Surrogate-model predictions

crystal  method  remark  work per unit area to separate the interface into two free surfaces [J m⁻²]
GaN (110) [F-43m] on a MoSe2 (0001) [P63/mmc] substrate  estimated r2SCAN+rVV10  -  0.38
Ti2GaC (0001) [P63/mmc] on a SrBiO3 (011) [P21/c] substrate  estimated r2SCAN+rVV10  this method failed a lab check: work of separation  4.67
Nb5Te4 (100) [I4/m] on a SrO (100) [Fm-3m] substrate  estimated r2SCAN+rVV10  this method failed a lab check: work of separation  0.25
P6/mmm BaAg5(0001) on Pmmn Cu3Al(001)  estimated r2SCAN+rVV10  -  2.21
Fm-3m TiN(100) on P-3m1 Hf2N2S(0001)  estimated r2SCAN+rVV10  this method failed a lab check: work of separation  1.83
CaMg2N2 (0001) [P-3m1] on an YPO4 (100) [I41/amd] substrate  estimated r2SCAN+rVV10  -  1.03
InSe (0001) [P63/mmc] on a ZnSiO3 (100) [C2/c] substrate  estimated r2SCAN+rVV10  -  0.45
SrMg2As2 (10-11) [P-3m1] on a HfSiO4 (100) [I41/amd] substrate  estimated r2SCAN+rVV10  -  0.64